Learned estimates of DFT results for materials that may not exist (not simulated directly)

We ran ML-PBE0 on trigonal Zn7Mg4NiO12 in P3m1 and found that its formation energy is -1.95 eV/atom.
When orthorhombic Cr2NiPt6 in Fmmm is calculated with ML-DFT-r2SCAN, the formation energy is -0.28 eV/atom.